Machine-learning estimates, not calculations

## rhombohedral LaAlO3, Fe at a site normally held by Al in the first coordination shell of one Si atom in place of a host Al atom
ML-predicted HSE06 results
remark: shallow levels aren't counted
transition level above valence band (+1/0): 3.33 eV

## bixbyite Y2O3, As on Y's site next to interstitial K
ML-HSE06 results
remark: shallow levels aren't counted
distance of the +1/-1 level below the conduction band: 1.83 eV

## zinc-blende SiGe (space group F-43m), complex of a K interstitial and an O interstitial, an ordered alloy
ML-HSE06 results
binding energy, neutral complex from neutral partners: 0.35 eV

## cubic diamond (C), Ga on C's site next to interstitial H
ML-estimated HSE06 results
stabilization energy of the pair in Ga_C(-1) + H_i(+1) → Ga_C–H_i(0): 2.49 eV

## zinc-blende InP, complex of substitutional Ag on the In sublattice and C on the In site
ML-predicted HSE06 results
remark: shallow levels aren't counted
location of ε(+1/0) above the valence band edge: 0.11 eV

## theta-Al2O3 (space group C2/m), Li_Al-W_Al complex
ML-HSE06 results
remark: shallow levels aren't counted
thermodynamic charge transition level (+2/+1) from the valence band: 0.18 eV

## zinc-blende GaAs, Re on Ga's site next to interstitial K
surrogate HSE06 results
complex binding energy with E_F at the valence band's top: -0.41 eV

## quartz-type GeO2, single S atom replacing O and the P-on-O substitution side by side
ML-HSE06 results
remark: shallow levels aren't counted
transition level above valence band (+4/+3): 0.25 eV

## bixbyite In2O3, one Sb atom in place of a host In atom next to substitutional Ca on the In site
ML-estimated HSE06 results
binding energy (positive if they attract) (Fermi level at the host's own trapped hole's level): 0.19 eV

## monoclinic HfO2, Lu_Hf substitutional defect in the first coordination shell of O substituting for Hf
ML-estimated HSE06 results
fixed-charge binding energy for Lu_Hf(-1) + O_Hf(-1) → Lu_Hf–O_Hf(-2): 0.32 eV

## AlAs (space group F-43m), Pd interstitial [+2], zinc-blende
surrogate HSE06 results
migration energy: 0.73 eV

## β-Ga2O3, one Si atom in place of a host Ga atom as a nearest neighbour of an extra Li atom between lattice sites
estimated HSE06 results
binding energy (positive if they attract) (Fermi level at the conduction band's bottom): -0.36 eV